Output of a DFT surrogate for materials that may not exist

formula, symmetry, case, functional, surface formation energy [J m⁻²]
orthorhombic Ti4VB6, "Cmmm, #65", (151) face, ML-DFT (r2SCAN), 3.27